At the ML-HSE06 with spin–orbit coupling level, the InGaAs (In content 81.25%)/In₀.₂₅Al₀.₂₅Ga₀.₅As interface (substrate: GaAs(110)) (remark: this method failed a lab check) shows a conduction band lineup (In₀.₂₅Al₀.₂₅Ga₀.₅As measured from In₀.₈₁₂₅Ga₀.₁₈₇₅As) of 0.57 eV.

At the ML-r2SCAN with HSE06's shift level, amorphous Pb–Sb–Te (19 at.% Pb, 25 at.% Sb and 56 at.% Te) (remark: a learned potential made the glass; this method failed a lab check) shows a predicted Tauc bandgap Eg of 0.73 eV.

At the ML-r2SCAN+rVV10 level, Fd-3m TiW(110) [bcc (110)] on P4/mmm PdHg(110) (remark: this method failed a lab check) shows a separation work of 3.44 J/m².

At the ML-HSE06 level, AlSi2P in I-42d shows a predicted band gap of 1.30 eV.

According to ML-r2SCAN+rVV10 with HSE06 band edges, a Ni (111) coating on wurtzite-structured AlN (11−20) has a ΦBn of 3.10 eV.

At the ML-HSE06 level, orthorhombic ZrCoMgS₄ in Imma, #74 shows a predicted band gap of 1.49 eV.

According to ML-r2SCAN, an orthorhombic OsReNb₂HfP₂(001) slab in Amm2, #38 has a surface energy per unit area of 2.27 J/m².

According to ML-r2SCAN, a dilute Mn impurity in fcc rhodium metal has a solution energy relative to the elemental solute of -0.84 eV.

At the ML-r2SCAN level, rhombohedral LaSr₂SbO₆ in R-3, #148 shows a high-frequency dielectric constant ε∞ (r2SCAN) of 3.77.

At the ML-r2SCAN level, Sc(O2)(VO4) in P21/c shows an effective mass of holes of 6.1 m₀.

According to ML-r2SCAN+rVV10, single-layer GeS/MoSi₂ (110) has an energy per unit area to separate the interface into unrelaxed slabs of 1.44 J/m².

According to ML-r2SCAN, La5YGe4 in R3 has a Drude plasma energy ħΩ_p of 1.15 eV.